# Machine-learning estimates for real and hypothetical materials (not calculations)

With ML-r2SCAN+U, we obtain for Ni4Cu5Nb2Ta6O27 (space group P2_1, #4) a mh of 13.3 m₀.

Calculations on melt-quenched amorphous lanthanum scandium bismuth oxide (La0.44Sc0.34Bi0.22O1.5) with ML-r2SCAN+rVV10 (remark: a learned potential made the glass) yield a formation energy relative to the pure elements of -3.19 eV atom⁻¹.

Calculations on NdBi3S6 (space group P21/m) with ML-r2SCAN+rVV10 yield a mh of 1.29 m₀.

Calculations on Sr2BiTaO6 (space group P4mm) with ML-r2SCAN yield a high-frequency dielectric constant ε∞ of 4.49.

Calculations on CuAsTeSe (space group Pnma) (temperature: 300) with ML-r2SCAN+rVV10 yield a mean κ_lat at 300 K with no phonon–isotope scattering (r2SCAN phonon BTE) of 1.88 W/m·K.

Calculations on Mg4PtBi3 (space group P4/mmm) with ML-r2SCAN yield an estimated energy gap of 0.00 eV.

With ML-GW (G₀W₀@r2SCAN), we obtain for CsZnF3 (cesium trifluorozincate) (space group Pm-3m, #221) an estimated energy gap of 8.04 eV.

With ML-r2SCAN+rVV10, we obtain for KDyS2(10-14) on Li2S(111) (remark: this method failed a lab check) a work of interfacial separation of 0.59 J m⁻².